## Ca3Ta6O11 in P-3m1
ML-r2SCAN results
r2SCAN-calculated gap in the absence of spin-orbit effects: 0.91 eV

## MgGa2O4(001) (spinel type) covered by NiAl(110)
ML-r2SCAN+rVV10 results
equilibrium interface separation d_eq: 2.21 Å